Q: What does ML-r²SCAN+rVV10 give for ErOBr (C2/m) (at 300 K)?
A: The percentage of lattice thermal conductivity from wave-like tunnelling is 2.1.

Task: estimate the ML-r2SCAN result for Al$_3$Mn$_3$La$_3$N$_{10}$ (P1) (T = 300 K).
Answer: percentage of lattice thermal conductivity from wave-like tunnelling 8.0

Task: estimate the ML-r2SCAN result for AgF3 (R-3c) (at 300 K).
Answer: percentage of lattice thermal conductivity from wave-like tunnelling 5.5

Task: estimate the ML-r2SCAN result for BaSr2Ge3P6 (R3) (at 300 K).
Answer: percentage of lattice thermal conductivity from wave-like tunnelling 20.5